Estimates for ideal, clean interfaces

hexagonal CuS(0001) on top of enargite-type Cu3PSe4(010); estimated r2SCAN+rVV10 (remark: this method failed a lab check: work of separation); work of separation W_sep: 0.76 J/m^2
L12 HfIr3(111) on top of cubic Mg2Sn(110); estimated r2SCAN+rVV10 (remark: this method failed a lab check: work of separation); work of separation W_sep: 2.76 J/m^2
Pm-3m TaIr3(110) on Fd-3m TiW(111) [bcc (111)]; estimated r2SCAN+rVV10; work of separation W_sep: 6.7 J/m^2
trigonal Rb2PtC2(10-10) on top of tetragonal BaO2(001); estimated r2SCAN+rVV10; work of separation W_sep: 0.3 J/m^2
Pm-3m HfRu(110) on P6422 TaSi2(10-10); estimated r2SCAN+rVV10; work of separation W_sep: 4.54 J/m^2
tetragonal InGaAs2(100) [zincblende (110)] on top of monoclinic Ba3As14(010); estimated r2SCAN+rVV10; work of separation W_sep: 0.51 J/m^2
Pnnm Pd2B(110) on Fm-3m VN(100); estimated r2SCAN+rVV10; work of separation W_sep: 1.69 J/m^2
rock-salt KI(110) on top of Th3P4-type Th3Sb4(110); estimated r2SCAN+rVV10; work of separation W_sep: 0.52 J/m^2
tetragonal Ti5Te4(110) on top of orthorhombic Sr3GeO(010); estimated r2SCAN+rVV10 (remark: this method failed a lab check: work of separation); work of separation W_sep: 1.07 J/m^2
triclinic Ca2V2O7(101) on top of tetragonal SrO2(001); estimated r2SCAN+rVV10; work of separation W_sep: 0.58 J/m^2
cubic InAs(100) on top of tetragonal InGaAs2(100) [zincblende (110)]; estimated r2SCAN+rVV10; work of separation W_sep: 1.24 J/m^2
Ti(0001) on top of VN(110) (rock salt structure); estimated r2SCAN+rVV10 (remark: this method has passed no lab check, and failed one on pairs that react); work of separation W_sep: 5.15 J/m^2
CrB-type TaB(010) on top of cubic SrF2(110); estimated r2SCAN+rVV10 (remark: this method failed a lab check: work of separation); work of separation W_sep: 0.79 J/m^2
Al3Sc(111) on Al-ended Ti2AlN(0001) (211 MAX structure); estimated r2SCAN+rVV10 (remark: this method has passed no lab check, and failed one on pairs that react); work of separation W_sep: 2.4 J/m^2
I4/mmm WSi2(110) on P-3m1 Sc2C(0001); estimated r2SCAN+rVV10; work of separation W_sep: 3.56 J/m^2
fcc Pt(100) on top of tetragonal Ba2CaWO6(001); estimated r2SCAN+rVV10 (remark: this method failed a lab check: work of separation); work of separation W_sep: 1.59 J/m^2
rhombohedral Bi(0001) on top of cubic FeCo(110); estimated r2SCAN+rVV10; work of separation W_sep: 1.41 J/m^2
orthorhombic InGaN2(110) [wurtzite (10-10)] on top of hexagonal BeO(10-10); estimated r2SCAN+rVV10; work of separation W_sep: 0.94 J/m^2
hexagonal Ru7B3(10-10) on top of rhombohedral GeTe(11-20); estimated r2SCAN+rVV10 (remark: this method failed a lab check: work of separation); work of separation W_sep: 2.38 J/m^2
rhombohedral RbYS2(0001) on top of tetragonal Ga2Te5(100); estimated r2SCAN+rVV10; work of separation W_sep: 0.29 J/m^2
orthorhombic PtGeSe(010) on top of cubic CuI(100); estimated r2SCAN+rVV10; work of separation W_sep: 0.56 J/m^2
L12 ThRh3(110) on top of tetragonal CuGaTe2(110); estimated r2SCAN+rVV10 (remark: this method failed a lab check: work of separation); work of separation W_sep: 2.68 J/m^2
cubic V3Ge(111) on top of monoclinic Ni3Sn4(001); estimated r2SCAN+rVV10; work of separation W_sep: 3.27 J/m^2
γ′-Cu3Al(001) on top of cubic TlBr(110); estimated r2SCAN+rVV10 (remark: this method failed a lab check: work of separation); work of separation W_sep: 0.72 J/m^2
orthorhombic LaRh(010) on top of orthorhombic LaScO3(001); estimated r2SCAN+rVV10 (remark: this method failed a lab check: work of separation); work of separation W_sep: 1.08 J/m^2
D03 LaMg3(111) on top of fluorite-type PtIn2(111); estimated r2SCAN+rVV10; work of separation W_sep: 1.98 J/m^2
γ′-Cu3Al(021) on top of P-AuBr(001); estimated r2SCAN+rVV10 (remark: this method failed a lab check: work of separation); work of separation W_sep: 0.5 J/m^2
fcc Rh(111) on top of MoSi2-type OsAl2(110); estimated r2SCAN+rVV10 (remark: this method failed a lab check: work of separation); work of separation W_sep: 5 J/m^2
hcp Er(10-11) on top of rhombohedral HgIn(10-14); estimated r2SCAN+rVV10; work of separation W_sep: 2.5 J/m^2
Pm-3m Mg3NF3(100) on P63/mmc LaSeF(10-10); estimated r2SCAN+rVV10; work of separation W_sep: 0.68 J/m^2
C40 NbGe2(10-10) on top of cubic Rb2SnCl6(110); estimated r2SCAN+rVV10 (remark: this method failed a lab check: work of separation); work of separation W_sep: 1.2 J/m^2
bcc Mo(100) on top of cubic CdTe(110); estimated r2SCAN+rVV10 (remark: this method failed a lab check: work of separation); work of separation W_sep: 2.1 J/m^2